At the ML-DFT-r2SCAN level, a neutral Ge vacancy in Y4FeGe8 (Pmm2) (Ge-rich) shows a formation energy of 0.7 eV.
According to ML-DFT-PBEsol, SnSb6Te (R3m) has a formation energy of 0.0 eV/atom.
At the ML-DFT-r2SCAN level, Sr4NF5 (#71) (remark: without LO-TO splitting) shows a highest zone-center phonon frequency of 426 cm-1.
At the ML-DFT-r2SCAN level, the (0001) surface of ZnZrCl6 (R-3) shows a surface energy of 0.0 J/m2.
At the ML-DFT-r2SCAN level, indium phosphide (110) contacted by hafnium dihydride shows an interface energy of 0.7 J/m².
According to ML-r2SCAN+rVV10, the SrCaGe(101) (Pnma)/cadmium telluride (110) (F-43m) interface (remark: this method failed a lab check) has a work of separation of 1.2 J/m².
At the ML-r2SCAN+rVV10 level, amorphous Al29.1Si6.7Mg3.5O60.6 (remark: a learned potential made the glass) shows a Young's modulus of 136 GPa.
According to ML-r2SCAN+rVV10 with HSE06 band edges, the antimony(0001)/calcium fluoride (111) interface has an electron barrier of 4.3 eV.
At the ML-r2SCAN+U and HSE06 level, PbAgBF6 (C2) shows an electronic permittivity of 2.4.
According to ML-r2SCAN on a learned potential's paths, vacancy-mediated O self-diffusion in C7H6BNO3 (#14) (ion charge: -2, path: the easiest) has a migration barrier of 1.4 eV.
At the ML-DFT-r2SCAN level, K2La3NO4F8 (I-4) shows a mean electron effective mass of 29 m_e.
According to ML-DFT-r2SCAN, zinc oxide (000-1) contacted by MgAu has an interface energy of -1.8 J/m².